Source of all values: a machine-learned model estimating the named method's output, not calculations or measurements. Some random noise has been added.

In estimated HSE06, the defect binding energy (pair and separate parts all uncharged, positive means bound) associated with a defect pair in bixbyite In2O3 with N substituting for O next to one Fe atom in an interstitial position is about 2.41 eV.
Checked the estimated HSE06 binding energy (cost of moving the two defects far apart, all species neutral) for the first-neighbour pair formed by the Ta_Ca substitutional defect and H at a site normally held by F in CaF2 and got about 3.53 eV.
The entry for substitutional Ta on the Ga site directly beside vanadium at an interstitial site in GaN records the estimated HSE06 defect binding energy (pair and separate parts all uncharged, positive means bound) as 0.9 eV.
The value we adopt for the estimated HSE06 binding energy (energy released when two neutral defects form a neutral pair) of the nearest-neighbour pair of the W-on-Si substitution and P substituting for C in SiC (P63mc) is 2.61 eV.
